These calculated values have been blurred a little, so none is exact.

With exchange and correlation described by approximate r²SCAN, the migration barrier (along [0 1 0]) for S migration by the vacancy mechanism in InGaAs2 (P-4m2, ordered zinc-blende, on As's site, paired with a vacancy of As, charge +2) (remark: The search reached its limit of time before it had tried every likely hop, so a lower path is likelier than usual; The guest and the vacancy have formal charges of one sign, so they may repel, and be kept together only by the definition) is about 2.6 eV.
As for migration of the bromine interstitial in rutile GeO2 (+1 charge state), the migration barrier (along [0 0 1]) with approximate r²SCAN comes out at about 0.55 eV.
When Ge migration by the vacancy mechanism in SiC (F-43m, 3C, on Si's site, paired with a vacancy of Si, charge -1, unpaired electrons: 3) (remark: If the spin changes on the way, to 1 unpaired electrons, the barrier in r2SCAN could be as low as 3.52 eV; If the spin changes on the way, to 1 unpaired electrons, the barrier in HSE06 could be as low as 3.47 eV) is treated with approximate HSE, the migration barrier (in all three dimensions) is 4.31 eV.
Question: For Cu migration by the interstitial mechanism in InGaAs2 (P-4m2, ordered zinc-blende, charge +1) (remark: The lowest form's or the saddle's largest moves, in the smaller cell and then in HSE06, add up to over 0.8 Å, so HSE06's value is less sure), what is the migration barrier (within the (0 0 1) plane) in approximate r²SCAN? Answer: about 0.0 eV.
For Si migration by the vacancy mechanism in GaP (F-43m, zinc-blende, on Ga's site, paired with a vacancy of Ga, charge -2), approximate HSE gives the migration barrier (in all three dimensions) as 2.16 eV.
If you need the migration barrier (in all three dimensions) for migration of the carbon interstitial in bixbyite Sc2O3 (+4 charge state), approximate r²SCAN gives 2.25 eV.
As for vacancy-mediated sulfur diffusion on the oxygen sublattice in polar orthorhombic HfO2 (+2 charge state), the migration barrier (along [0 0 1]) with approximate r²SCAN comes out at about 1.56 eV.
